Properties predicted by machine learning (not calculations).

NiGe/c-BN(001) / ML-r2SCAN meta-GGA / specific interface energy γ_i: 4.59 J m-2